Surrogate-model predictions

Q: What does ML-predicted hybrid DFT (HSE06) give for a defect pair of substitutional Re on the Hf site and substitutional Y on the Hf site in m-HfO2?
A: The binding energy E_b (Re_Hf⁰ + Y_Hf⁻¹ -> (Re_Hf-Y_Hf)⁻¹, positive means attraction) is 0.08 eV.

Task: estimate the ML-hybrid DFT (HSE06) result for a defect pair of substitutional Sn on the Si site and a Si vacancy in β-Si3N4 [P63/m, No. 176].
Answer: binding energy E_b (Sn_Si⁰ + V_Si⁰ + h⁺ -> (Sn_Si-V_Si)⁺¹, positive means attraction) 1.29 eV

Task: estimate the ML-predicted hybrid DFT (HSE06) result for a defect pair of substitutional Mo on the Ga site and substitutional S on the N site in wurtzite GaN [P63mc, No. 186].
Answer: binding energy E_b (neutral defects, positive means attraction) 0.51 eV

Q: What does surrogate hybrid DFT (HSE06) give for a defect pair of substitutional Mn on the Al site and an O vacancy in α-Al2O3?
A: The binding energy E_b (Mn_Al⁻¹ + V_O⁰ -> (Mn_Al-V_O)⁻¹, positive means attraction) is 0.85 eV.

Task: estimate the ML-predicted hybrid DFT (HSE06) result for a defect pair of Cu in an interstitial position and F in an interstitial position in alpha-quartz SiO2 [P3221, No. 154].
Answer: binding energy E_b (Cu_i⁺¹ + F_i⁰ -> (Cu_i-F_i)⁺¹, positive means attraction) 1.93 eV

Q: What does ML-predicted hybrid DFT (HSE06) give for Mn on Zr's site next to a vacancy of Zr in HfZrO4 [Pc] (an ordered alloy)?
A: The binding energy E_b (Mn_Zr⁻² + V_Zr⁻⁴ -> (Mn_Zr-V_Zr)⁻⁶, positive means attraction) is -0.97 eV.

Task: estimate the estimated hybrid DFT (HSE06) result for a defect pair of substitutional Sn on the Sr site and H in an interstitial position in tetragonal TiSrO3 [I4/mcm, No. 140].
Answer: binding energy E_b (Sn_Sr⁺² + H_i⁺¹ -> (Sn_Sr-H_i)⁺³, positive means attraction) 0.26 eV

Task: estimate the ML-hybrid DFT (HSE06) result for a defect pair of Na in an interstitial position and vanadium in an interstitial position in diamond cubic Si [Fd-3m, No. 227].
Answer: binding energy E_b (n-type limit, E_F = E_c, positive means attraction) 0.57 eV

Task: estimate the ML-predicted hybrid DFT (HSE06) result for a defect pair of substitutional Si on the In site and substitutional Y on the In site in ZnGaInO4 [P2/m, No. 10] (an ordered alloy).
Answer: binding energy E_b (neutral defects, positive means attraction) 0.2 eV

Task: estimate the ML-hybrid DFT (HSE06) result for a defect pair of substitutional Se on the P site and K in an interstitial position in zinc blende InP [F-43m, No. 216].
Answer: binding energy E_b (neutral defects, positive means attraction) -0.37 eV

Task: estimate the ML-hybrid DFT (HSE06) result for a defect pair of substitutional Al on the W site and substitutional Mo on the W site in 2H-WS2.
Answer: binding energy E_b (neutral defects, positive means attraction) -0.15 eV

Task: estimate the ML-predicted hybrid DFT (HSE06) result for a defect pair of substitutional Na on the Si site and N in an interstitial position in 4H-SiC.
Answer: binding energy E_b (Na_Si⁰ + N_i⁺¹ -> (Na_Si-N_i)⁺¹, positive means attraction) 2.09 eV

Q: What does ML-hybrid DFT (HSE06) give for In on Ge's site next to Zr on Ge's site in α-quartz GeO2 [P3121]?
A: The binding energy E_b (In_Ge⁰ + Zr_Ge⁰ -> (In_Ge-Zr_Ge)⁰, positive means attraction) is 0.31 eV.

Q: What does estimated hybrid DFT (HSE06) give for a defect pair of substitutional In on the Zr site and Cl in an interstitial position in baddeleyite (ZrO2)?
A: The binding energy E_b (In_Zr⁰ + Cl_i⁺² -> (In_Zr-Cl_i)⁺², positive means attraction) is 1.09 eV.

Task: estimate the ML-estimated hybrid DFT (HSE06) result for a defect pair of substitutional As on the Al site and Co in an interstitial position in rhombohedral AlLaO3.
Answer: binding energy E_b (n-type limit, E_F = E_c, positive means attraction) 0.7 eV

Q: What does estimated hybrid DFT (HSE06) give for Ca on Ga's site next to P on O's site in β-Ga2O3 [C2/m]?
A: The binding energy E_b (Ca_Ga⁻¹ + P_O⁺⁵ -> (Ca_Ga-P_O)⁺⁴, positive means attraction) is 2.36 eV.

Q: What does estimated hybrid DFT (HSE06) give for a defect pair of a substitutional In impurity and a substitutional S impurity in C [Fd-3m, No. 227]?
A: The binding energy E_b (neutral defects, positive means attraction) is 3.8 eV.

Task: estimate the ML-hybrid DFT (HSE06) result for a defect pair of substitutional Zr on the Ti site and Ni in an interstitial position in anatase TiO2.
Answer: binding energy E_b (Zr_Ti⁰ + Ni_i⁺² -> (Zr_Ti-Ni_i)⁺², positive means attraction) -0.07 eV

Q: What does estimated hybrid DFT (HSE06) give for a defect pair of substitutional Al on the Mo site and substitutional Se on the S site in 2H-MoS2 [P63/mmc, No. 194]?
A: The binding energy E_b (Al_Mo⁻³ + Se_S⁰ -> (Al_Mo-Se_S)⁻³, positive means attraction) is -0.03 eV.

Task: estimate the ML-predicted hybrid DFT (HSE06) result for a defect pair of substitutional P on the Mg site and Mn in an interstitial position in rock salt MgO.
Answer: binding energy E_b (neutral defects, positive means attraction) 2.5 eV

Task: estimate the ML-estimated hybrid DFT (HSE06) result for a defect pair of a substitutional B impurity and a substitutional Zn impurity in diamond-cubic Ge [Fd-3m, No. 227].
Answer: binding energy E_b (neutral defects, positive means attraction) -0.6 eV

Task: estimate the ML-predicted hybrid DFT (HSE06) result for a defect pair of an O vacancy and Cl in an interstitial position in zircon-type HfSiO4.
Answer: binding energy E_b (V_O⁰ + Cl_i⁺¹ -> (V_O-Cl_i)⁺¹, positive means attraction) 3.46 eV

Task: estimate the estimated hybrid DFT (HSE06) result for a defect pair of substitutional Cu on the Sn site and substitutional S on the O site in cassiterite (SnO2).
Answer: binding energy E_b (p-type limit, E_F = E_v, positive means attraction) 4.28 eV

Q: What does surrogate hybrid DFT (HSE06) give for a defect pair of substitutional Ca on the W site and H in an interstitial position in 2H-WSe2?
A: The binding energy E_b (neutral defects, positive means attraction) is 1.82 eV.

Task: estimate the estimated hybrid DFT (HSE06) result for a defect pair of substitutional W on the Al site and an Al vacancy in wurtzite AlN [P63mc, No. 186].
Answer: binding energy E_b (W_Al⁺¹ + V_Al⁻² -> (W_Al-V_Al)⁻¹, positive means attraction) 2.99 eV